A fitted model's guesses.

ML-r²SCAN+rVV10 with HSE06 band edges predicts that a C dopant on a Te site in MgCdTe2 in Cm, No. 8 (remark: further charges may be stable) has an acceptor ionization energy (0/1-) of 0.6 eV.
ML-r²SCAN+rVV10 predicts that a-Si0.87Al0.13O1.092N0.562 (remark: a learned potential made the glass) has a dens. of 2.6 g/cm^3.
ML-r2SCAN predicts that LaOsSiH2 in P63/mmc has an electron-phonon resistivity at 300 K of 35 μΩ-cm.
ML-r²SCAN+rVV10 gives the K(110)/LiCl(001) interface (remark: this method failed a lab check) a W_sep of 0.2 J m-2.
ML-RPBE predicts that K4PbO4 (10-4) in P-1, No. 2 has a ΔE_OH* (RPBE) of 0.8 eV.
ML-r²SCAN with HSE06 band edges gives Ti on Si's site in Hf3SiO8 in P-43m (in the growth that favours it most) (remark: further charges may be stable) a midgap formation energy of 0.3 eV.
ML-r²SCAN+rVV10 with HSE06 band edges predicts that the Sr(111)/YOF(0001) interface has an electron barrier height of 1.1 eV.
ML-r²SCAN+rVV10 gives amorphous Hf59Zn25W16 oxide (remark: a learned potential made the glass) a dens. of 8.1 g/cm^3.
ML-r2SCAN predicts that Y7Ta26Si3N27 in Fm-3m, No. 225 has a formation enthalpy of -1.3 eV per atom.
ML-GW (G0W0@r²SCAN) predicts that Ir3CrO3 in C2/m, No. 12 has a predicted VBM–CBM gap of 0.1 eV.
ML-HSE06 predicts that Na3Bi(PO4)2 in C2/c has a high-frequency relative permittivity of 2.8.
ML-r2SCAN gives the (100) surface of NaSn3AlO8 in P21 a surface energy σ of 1.1 J m-2.